Properties predicted by machine learning for known or invented materials

Q: What does ML-r²SCAN give for SrIrF6 (space group R-3)?
A: The modulus of rigidity is 11.3 GPa.

Task: estimate the ML-r²SCAN with HSE06 band edges result for ScNi on Si(111), with segregated Mg (remark: this method failed a lab check).
Answer: Ec − EF at the interface 0.29 eV

Task: estimate the ML-HSE06 with spin-orbit coupling where it matters, over all directions result for Ca2SiSe4 (space group Pnma) (carriers: electrons).
Answer: average electron effective mass 0.85 mₑ

Task: estimate the ML-r²SCAN+rVV10 result for P4/mmm MnPd(110)/Pbca PdSe2(001) (remark: this method failed a lab check).
Answer: work of separation (WoS) 1.52 J/m^2